1. Co2Na4Rb2O5 (P42/mnm), at 300 K: ML-r²SCAN+U median heat-carrier lifetime 2.98 ps
2. YLa3Ge2 (Ibam): ML-r2SCAN total density of states (TDOS) at EF 0.64 per eV per atom